# Machine-learning estimates (not first-principles results)

ML-r²SCAN+rVV10 with HSE06 band edges run on Pt(110) on top of Sr₃P₄(010) (remark: this method failed a lab check) finished: n-type Schottky barrier height = 0.72 eV